Estimated by a model fitted to DFT

Compound; Case; Functional; Result
sapphire (Al2O3); tungsten replacing an aluminum atom beside an As_Al substitution; estimated HSE06; binding energy (positive if they attract) (As_Al(+2) + W_Al(+3) → As_Al–W_Al(+5)) -2.34 eV
wurtzite GaN; Se_N-Zn_Ga complex; surrogate HSE06; pair binding energy (Se_N(+1) + Zn_Ga(-1) → Se_N–Zn_Ga(0)) 0.83 eV
4H-SiC; C_Si-Ti_C complex; ML-predicted HSE06; binding energy (positive if they attract) (C_Si(0) + Ti_C(+2) → C_Si–Ti_C(+2)) 2.27 eV
wurtzite ZnO; Si at a Zn site next to a Fe atom at an interstitial site; surrogate HSE06; binding energy for all-neutral constituents -0.15 eV